Estimated by a model fitted to DFT

At the ML-predicted HSE06 level, a Fe-on-Hf substitution next to a Ca-on-Hf substitution in monoclinic HfO2 [P21/c] shows a pair binding energy (energy cost of separating the pair) for neutral pair from neutral constituents of 0.72 eV.

According to ML-estimated HSE06, a P-on-O substitution next to an In-on-Mg substitution in MgO [Fm-3m] has a pair binding energy (energy cost of separating the pair) for (In_Mg–P_O) (q = +1) from In_Mg (q = +1) + P_O (q = 0) of 0.26 eV.